TiNi5 [F-43m], neutral Ti vacancy, Ti-rich by ML-r²SCAN => E_f 4.0 eV
AlTa3C2 MAX phase, neutral missing Al atom, Al-rich regime by ML-r²SCAN => E_f 3.1 eV